Estimated by a model fitted to DFT

With ML-r2SCAN+rVV10, we obtain for Nb3Si2(100)/YGe(111) a work of separation of 2.64 J/m².
With ML-r2SCAN+rVV10, we obtain for LiH(100)/KTbS2(0001) a work of separation of 0.15 J/m².
With ML-r2SCAN+rVV10, we obtain for BaS(100)/SrAgP(10-12) a work of separation of 0.76 J/m².
Calculations on cubic TaN(100)/Ag2BaSnS4(001) with ML-r2SCAN+rVV10 (remark: this method failed a lab check: work of separation) yield a work of separation of 1.2 J/m².
Calculations on Zr2Si(211)/ThNi2(0001) with ML-r2SCAN+rVV10 yield a work of separation of 4.24 J/m².
Calculations on TiW(100) [bcc (100)]/Co2FeAl(100) with ML-r2SCAN+rVV10 yield a work of separation of 4.66 J/m².
With ML-r2SCAN+rVV10, we obtain for LaRh2(111)/MgO2H2(0001) (remark: this method failed a lab check: work of separation) a work of separation of 1.14 J/m².
With ML-r2SCAN+rVV10, we obtain for Ir(110)/LaTe(100) a work of separation of 2.95 J/m².